Estimates from a network trained on simulations for known or invented materials

Rb2Ti4O9 in P-1 was studied in ML-r²SCAN+rVV10, where its estimated VBM–CBM gap equals 3.66 eV.
A (10-11)-oriented surface of Nb3Rb2K4Se9 in R-3, rhombohedral was studied in ML-r²SCAN+rVV10, where its surface formation energy equals 0.27 J m-2.
A (011)-oriented surface of WVGeSi in Pmn21, orthorhombic was studied in ML-RPBE, where its RPBE ΔE_ads(*S) equals -1.79 eV.
Zn0.25Cd0.75S0.5Se0.5/GaSb on a (001) InP substrate was studied in ML-HSE06 + spin-orbit coupling (remark: this method failed a lab check), where its VBM of Zn0.25Cd0.75S0.5Se0.5 relative to GaSb equals -1.87 eV.
Within ML-r2SCAN, the U–La antisite pair in ULa2O6 in P2/c, monoclinic (charge: 0) is found to have an energy required to interchange two atoms on nearby lattice sites of 2.09 eV.
The point defect O_i in Ca2S3O8 in P-1, triclinic was studied in ML-r²SCAN with HSE06 band edges (remark: further charges may be stable), where its acceptor ionization energy (0/-) equals 2.35 eV.
TaSi2(10-10)/cubic CdSe(110) was studied in ML-r²SCAN+rVV10 (remark: this method failed a lab check), where its interface separation energy equals 1.41 J m-2.
Within ML-r2SCAN, Sn3Pd5Ba2 in Ibam, orthorhombic is found to have a formation energy per atom of -0.68 eV/atom.
Within ML-r²SCAN+rVV10, monolayer phosphorene on Al(111) is found to have an unrelaxed work of separation W_sep of 0.70 J m-2.
Within ML-r2SCAN, Cs2LiYCl6 in Fm-3m is found to have an optical dielectric constant calculated with r2SCAN of 2.84.
Within ML-r2SCAN, SrTiO2(TeO3) in P-1 is found to have an optical dielectric constant calculated with r2SCAN of 4.38.
Within ML-r²SCAN+rVV10, C14H13N3OSe in Pc is found to have a formation energy per atom of -0.02 eV/atom.
Re(0001) on Sn-ended SrSnO3(010) (orthorhombic perovskite structure) was studied in ML-r²SCAN+rVV10 with HSE06 band edges, where its n-type Schottky barrier equals 0.72 eV.
Within ML-r²SCAN+rVV10, a (20-1)-oriented surface of Cu3Ta3Se4S9 in C2/m, monoclinic is found to have a surface formation energy of 0.21 J m-2.
Within ML-r²SCAN+rVV10, melt-quenched amorphous In8Si4Te67S21 (remark: a learned potential made the glass) is found to have a mass density of 5.11 g cm⁻³.
A (201)-oriented surface of Sb4O5 in P42/nmc, tetragonal was studied in ML-r2SCAN, where its r2SCAN E_ad(NH3) equals -0.85 eV.
La7Mg21MoN23 in I4/mcm was studied in ML-r2SCAN, where its formation energy per atom equals -1.04 eV/atom.
NbAlO4 in P-1, triclinic was studied in ML-HSEsol, where its ε(0) equals 11.5.
LiO(0001) with a Li3P(0001) overlayer was studied in ML-r²SCAN+rVV10 with HSE06 band edges, where its VBM of Li3P relative to LiO equals 2.16 eV.
Within ML-r²SCAN+rVV10, amorphous Ni66Si28Ge6 oxide (remark: a learned potential made the glass) is found to have a ΔE_form of -2.13 eV/atom.
SrLa2ON2 in Cmc21 was studied in ML-HSE06, where its estimated VBM–CBM gap equals 1.95 eV.
Within ML-r2SCAN, Cu5Y5Si3Ge2 in P-6m2, hexagonal is found to have an intrinsic resistivity at 300 K of 37.3 μΩ·cm.
amorphous Si47Al44Ti9 oxide was studied in ML-r2SCAN (remark: a learned potential made the glass), where its static relative permittivity equals 6.25.
Within ML-r²SCAN+rVV10, Li2SrBi2 in P4/nmm is found to have a bulk modulus K of 34.4 GPa.